Machine-learning estimates, not calculations

When C2/m Pt3Si(10-1) on P-62m TaN(10-10) is calculated with ML-predicted r2SCAN+rVV10, the work of separation is 3.64 J m-2. We ran ML-predicted r2SCAN+rVV10 on the cubic V₃Sn(100)/cubic LaH₂(111) interface and found that its work of separation is 2 J m-2. When Rh(001) on NiGe(111) is calculated with ML-predicted r2SCAN+rVV10 (remark: this method has passed no lab check, and failed one on pairs that react), the work of separation is 4.26 J m-2. We ran ML-predicted r2SCAN+rVV10 on Al3Sc(111) on Ti5Si3(10−10) (Mn5Si3 structure) (remark: this method has passed no lab check, and failed one on pairs that react) and found that its work of separation is 2.75 J m-2. When Ni(001) on Li₃PO₄(010) is calculated with ML-predicted r2SCAN+rVV10 (remark: this method failed a lab check: a work of adhesion's change between two substrates), the work of separation is 0.91 J m-2. We ran ML-predicted r2SCAN+rVV10 on the cubic ZrIr₃(100)/tetragonal ZrS(001) interface and found that its work of separation is 2.76 J m-2. We ran ML-predicted r2SCAN+rVV10 on Ru(0001) on corundum-structured Al₂O₃(0001) (remark: this method failed a lab check: a work of adhesion's change between two substrates) and found that its work of separation is 1.17 J m-2. We ran ML-predicted r2SCAN+rVV10 on the hexagonal Be(0001)/cubic Ba₃SnO(110) interface and found that its work of separation is 1.24 J m-2. We ran ML-predicted r2SCAN+rVV10 on the cubic YbIn(110)/hexagonal Ti(101̄0) interface and found that its work of separation is 2.85 J m-2. When the tetragonal CuAu(001)/tetragonal Ti₅Te₄(110) interface is calculated with ML-predicted r2SCAN+rVV10, the work of separation is 1.55 J m-2. We ran ML-predicted r2SCAN+rVV10 on the cubic La₂Zr₂O₇(110)/orthorhombic Rb₂S₃(100) interface and found that its work of separation is 0.52 J m-2. When Be(0001) on B-ended ReB₂(0001) is calculated with ML-predicted r2SCAN+rVV10 (remark: this method has passed no lab check, and failed one on pairs that react), the work of separation is 2.09 J m-2.